1. La14Zn28Cu3Si7Ge22 [C2/m]: ML-r²SCAN bulk modulus 84 GPa
2. CaSrScGaSnO3(102) slab [P4/nmm]: ML-r²SCAN surface energy 0.76 J/m²
3. Lu6MoO12 [R-3], (10-14) surface, from the bulk band edges: ML-HSE ionization energy 6.71 eV
4. amorphous Ni87Cr6N7: ML-r²SCAN (remark: a learned potential made the glass; the modulus is about 15% above a fully relaxed glass's) Young's modulus 124 GPa
5. ScSn2Au4Pt5 [Pm]: ML-r²SCAN predicted band gap 0.00 eV
6. Ba2ScPaO6 [C2/m], interchange of one Ba atom and one Sc atom, charge: 0: ML-r²SCAN energy to exchange two nearby atoms 3.98 eV
7. MoS [P6_3mc]: ML-r2SCAN, from the Fermi surface mean plasma frequency 2.90 eV
8. TaAg3 [P4/nmm]: ML-r2SCAN, quasi-harmonic to first order mean linear thermal expansion at 300 K by r2SCAN 15.7 10⁻⁶/K